Machine-learning estimates, not calculations

formula & symmetry & case & functional & remark & charge-state transition level (+6/+5) referenced to the VBM [eV] \\
\hline
polar orthorhombic HfO$_2$ & Pca2$_1$, orthorhombic & substitutional Re on the Hf site next to a vanadium interstitial defect & surrogate HSE06 & shallow levels aren't counted & 1.88 \\